# Neural-network predictions (not first-principles results)

Task: estimate the ML-r²SCAN+U result for rhombohedral AgNiO2 (#166).
Answer: unscreened plasma energy (minimum over polarisation directions) 2.7 eV

Task: estimate the ML-r2SCAN meta-GGA result for a neutral Ga vacancy in ZnGa3 (P42/mnm) (Ga-rich).
Answer: net moment change 0.0 Bohr magnetons

Task: estimate the ML-r2SCAN meta-GGA result for triclinic Bi6MgO (#2).
Answer: imaginary part of the interband dielectric function at 1.25 eV 29

Task: estimate the ML-r2SCAN meta-GGA result for Ni5PdAl2 (Pbam).
Answer: smallest principal plasma frequency 3.7 eV

Task: estimate the ML-r²SCAN+rVV10 shifted to the HSE06 gap result for K3NbO4 (P-1).
Answer: direct absorption onset at α = 10 μm⁻¹ 6.4 eV

Q: What does ML-r2SCAN meta-GGA give for trigonal Na2ZnSn5Ir4Pd12 (#164)?
A: The imaginary part of the interband dielectric function at 1.5 eV is 25.

Task: estimate the ML-r2SCAN meta-GGA result for tetragonal MnRh4CuGa2 (#123).
Answer: plasmonic FOM (−Re ε/Im ε) at 633 nm 0.0

Q: What does ML-r²SCAN+rVV10 give for K(110) on S-ended Ti2SC(0001) (211 MAX structure) (remark: this method failed a lab check)?
A: The adhesion energy W_ad (capped at twice the metal's surface energy) is 0.28 J m-2.

Q: What does ML-r2SCAN meta-GGA give for LaAg2(SO4)4 (C2/m)?
A: The density of states effective mass for electrons is 8 mₑ.

Q: What does ML-r2SCAN meta-GGA give for trigonal Ba3NbSbTeO9 (#165)?
A: The lattice contribution to the static dielectric constant is 38.

Task: estimate the ML-r²SCAN+SOC result for orthorhombic BaHgSiS4 (#40).
Answer: hole-band spin splitting 0.1 meV

Task: estimate the ML-r2SCAN meta-GGA result for V_Zn^× in tetragonal MgZnSi2P4 (#82) (Zn-rich chemical potentials).
Answer: defect formation energy without geometry optimisation 3.8 eV